Estimates for ideal, clean interfaces

With ML-r2SCAN+rVV10, we obtain for the P-Ti3AlC(111)/cubic HfB12(111) interface a work of separation (WoS) of 7.3 J m-2. With ML-r2SCAN+rVV10, we obtain for the cubic LaH2(111)/trigonal BiPO4(0001) interface (remark: this method failed a lab check: work of separation) a work of separation (WoS) of 1.7 J m-2. Calculations on the cubic SrTl(100)/tetragonal La2O2Te(102) interface with ML-r2SCAN+rVV10 (remark: this method failed a lab check: work of separation) yield a work of separation (WoS) of 0.7 J m-2. With ML-r2SCAN+rVV10, we obtain for the orthorhombic Cu3Sn(001)/rutile-type RuO2(101) interface a work of separation (WoS) of 1.4 J m-2. Calculations on the hexagonal Hf(10-10)/rhombohedral KLaO2(10-14) interface with ML-r2SCAN+rVV10 (remark: this method failed a lab check: work of separation) yield a work of separation (WoS) of 1.2 J m-2. With ML-r2SCAN+rVV10, we obtain for the cubic CoSi(100)/hexagonal close-packed Lu(10-11) interface a work of separation (WoS) of 3.8 J m-2. Calculations on the SiO2(100) [I-42d]/cubic HfO2(110) interface with ML-r2SCAN+rVV10 yield a work of separation (WoS) of 3 J m-2. With ML-r2SCAN+rVV10, we obtain for Fm-3m Pd(110) on Pnma Rb2ZnCl4(010) (remark: this method failed a lab check: work of separation) a work of separation (WoS) of 0.6 J m-2.